Task: estimate the ML-r²SCAN+rVV10 result for TiAl-terminated Ti3AlC (001) (antiperovskite structure) with a Ba (110) overlayer (remark: this method failed a lab check).
Answer: work of separation W_sep 1.4 J m-2

Task: estimate the ML-r²SCAN+rVV10 result for V(110) on CaWO4(001) (scheelite structure) (remark: this method failed a lab check).
Answer: work of separation W_sep 2.3 J m-2